hafnon (hafnium silicate), La substitutional on Hf
functional: ML-r²SCAN
remark: further charges may be stable
acceptor ionization energy (0/-1): 0.7 eV

CsAgGa2Te4 (C2/c), temperature: 300
functional: ML-r²SCAN+rVV10
κ_L (avg., isotopically pure, 300 K, r2SCAN-BTE): 0.4 W/mK

AgCo4AlSe8 (F-43m)
functional: ML-HSE
predicted band gap: 1.2 eV

GaAsSe2S2 (C2)
functional: ML-r²SCAN
ion-clamped dielectric constant (r²SCAN): 6.4

K2MoAuNI5 (Pnma), K vacancy diffusion, ion charge: 1, path: the easiest
functional: ML-HSE06 on a learned potential's paths
migration energy barrier: 0.5 eV

TiMnV2Ga3Au6 (Pmm2)
functional: ML-r²SCAN
plasma energy ħω_p: 3.2 eV

R-3m NaHoS2(0001) on P3121 Se(10-10)
functional: ML-r²SCAN+rVV10
remark: this method failed a lab check
interface separation energy: 0.3 J/m^2

copper (Fm-3m), isolated Sc solute atom
functional: ML-r²SCAN
enthalpy of solution from the pure element: 0.0 eV

Y2ScGaC (P4/mmm)
functional: ML-r²SCAN
bulk modulus K: 91 GPa

Zn8(NH2)8ClF7 (P1)
functional: ML-r²SCAN
remark: without LO-TO splitting
highest optical phonon frequency at Γ: 3692 cm^-1

Na2SrCd2I4Cl4 (Fd-3m)
functional: ML-r²SCAN+rVV10
electron band mass: 0.4 mₑ

P63/mmc Ti3AlC2(0001) on P63/mmc WSe2(0001)
functional: ML-r²SCAN+rVV10
remark: this method failed a lab check
interface separation energy: 1.7 J/m^2